Estimated by a model fitted to DFT

rutile SnO₂, diffusion of interstitial Ti, +1 charge state / ML-HSE / migration barrier: 1.17 eV